Learned estimates of DFT results for real and hypothetical materials (not first-principles results)

MnZr31N32 in Pm-3m was studied in ML-r²SCAN, where its magnetisation equals 0.014 T.
Fe8Ni23Cr in P4/mmm was studied in ML-r²SCAN, where its magnetisation equals 1.413 T.
AlIr2ZrO6 in P1 was studied in ML-r²SCAN+U, where its magnetisation equals 0.020 T.
Gd11V4O26 in P-1 was studied in ML-r²SCAN+U, where its magnetisation equals 0.215 T.